Learned estimates of DFT results for possibly hypothetical materials

Task: estimate the ML-HSE06 hybrid DFT result for Cr4 La1 Ni3 Rb8 S16 in Pnma.
Answer: predicted band gap 1.25 eV

Q: What does ML-DD-RSH-CAM with spin-orbit coupling give for As4 Cd1 Ge2 Zn1 in I-4?
A: The predicted band gap is 0.67 eV.

Task: estimate the ML-DD-RSH-CAM with spin-orbit coupling result for Fr2SrTaO3F3 in R3m.
Answer: predicted band gap 8.28 eV

Q: What does ML-HSE06 hybrid DFT give for Sr5Ce10Ga7Pd2 in P-3m1?
A: The predicted band gap is 0.00 eV.

Q: What does ML-HSE06 hybrid DFT give for As1 Cu1 K2 S4 in I-4?
A: The predicted band gap is 2.35 eV.

Q: What does ML-HSE06 hybrid DFT give for Ag2 Cu4 Se1 Ti12 in C2/m?
A: The predicted band gap is 0.00 eV.

Task: estimate the ML-HSE06 hybrid DFT result for Mo1 Na2 O6 Ti1 in P-31c.
Answer: predicted band gap 4.05 eV

Task: estimate the ML-HSE06 hybrid DFT result for ScCu3Hf2O6 in P63/mcm.
Answer: predicted band gap 3.11 eV

Q: What does ML-HSE06 hybrid DFT give for B1 Mo3 N5 in P6_3/mmc?
A: The predicted band gap is 0.00 eV.

Q: What does ML-HSE06 hybrid DFT give for CuMn2GaO6 in C2/c?
A: The predicted band gap is 1.77 eV.

Q: What does ML-HSE06 hybrid DFT give for Ba2 H2 Te1 in P-3m1?
A: The predicted band gap is 2.51 eV.

Q: What does ML-G0W0 with spin-orbit coupling give for Lu2 O2 S1 in P2_1/m?
A: The predicted band gap is 4.70 eV.

Q: What does ML-HSE06 hybrid DFT give for Cs1 Cu1 Ge1 P2 in I-4m2?
A: The predicted band gap is 0.11 eV.

Task: estimate the ML-HSE06 hybrid DFT result for Fe1 N1 Zr2 in Cmcm.
Answer: predicted band gap 0.00 eV

Q: What does ML-HSE06 hybrid DFT give for Ga1 In1 Se3 in C2/m?
A: The predicted band gap is 1.43 eV.

Q: What does ML-HSE06 hybrid DFT give for Fr2 O2 Pb1 in P-1?
A: The predicted band gap is 2.62 eV.

Q: What does an ML model of an optimally tuned hybrid with spin-orbit coupling give for Ge1 O6 Ti1 Zr1 in P321?
A: The predicted band gap is 4.90 eV.

Q: What does ML-HSE06 hybrid DFT give for Ag2 Er2 S6 V1 in C2/m (remark: 4f levels left out)?
A: The predicted band gap is 1.45 eV.

Q: What does ML-HSE06 hybrid DFT give for Cs1 Rh1 Se10 U1 Zn6 in P-1?
A: The predicted band gap is 1.62 eV.

Task: estimate the ML-HSE06 hybrid DFT result for Ag1 La5 Te4 in Immm.
Answer: predicted band gap 0.00 eV

Task: estimate the ML-HSE06 hybrid DFT result for Cu1 O16 Zn7 in P-1.
Answer: predicted band gap 2.36 eV

Q: What does ML-HSE06 hybrid DFT give for Au6 Cu1 Y1 Zn2 in C2/m?
A: The predicted band gap is 0.00 eV.

Task: estimate the ML-HSE06 hybrid DFT result for F2 Mg1 Mo1 O8 P2 V1 in P-1.
Answer: predicted band gap 2.75 eV

Task: estimate the ML-HSE06 hybrid DFT result for Al2 Dy2 Ni1 O11 Sr4 in C2/m (remark: 4f levels left out).
Answer: predicted band gap 4.23 eV